Predictions of a model fitted to DFT for known or invented materials (not calculations)

Calculations on NaNdIn$_4$S$_8$ (Fddd, No. 70) with ML-HSE06 (remark: 4f levels left out) yield an estimated E$_{gap}$ of 2.26 eV.
With ML-r²SCAN+rVV10, we obtain for P213 CoSi(110) on Pbcm PbO(100) (remark: this method failed a lab check) a W$_{sep}$ of 0.49 J/m².